{"compound": "Mg2Ti3Pt17Au6", "space_group": "R-3m", "method": "ML-DFT (r2SCAN)", "G [GPa]": 68}
{"compound": "TiAl-ended Ti3AlN(001) covered by Pd(001)", "method": "ML-r2SCAN+rVV10", "remark": "this method failed a lab check", "interfacial work of separation [J m-2]": 4.9}
{"compound": "lanthanum zirconate", "space_group": "Fd-3m", "method": "ML-hybrid DFT (HSE06)", "static relative permittivity": 31}
{"compound": "Al3O3(PO4)", "space_group": "R3m", "system": "Al–P exchange defect, charge: 0", "method": "ML-DFT (r2SCAN)", "formation energy of a close antisite pair [eV]": 2.9}
{"compound": "IrTa2", "space_group": "P-3m1", "system": "(0001) surface", "method": "ML-DFT (r2SCAN)", "energy of adsorption of OH (r²SCAN meta-GGA) [eV]": -1.7}
{"compound": "Cd0.9375Mg0.0625S/In0.1875Al0.8125As0.4375P0.5625 on InP(001)", "method": "ML-HSE06 with spin–orbit coupling", "remark": "this method failed a lab check", "conduction-band offset (In0.1875Al0.8125As0.4375P0.5625 minus Cd0.9375Mg0.0625S) [eV]": 0.5}
{"compound": "Na4CeY3S8", "space_group": "R-3m", "system": "(0001) surface", "method": "ML-r2SCAN+D4", "ionization energy [eV]": 1.8}
{"compound": "CuPt2", "space_group": "I4/mcm", "system": "migration of the platinum vacancy, path: the easiest", "method": "ML-r2SCAN on a learned potential's paths", "migration energy [eV]": 1.4}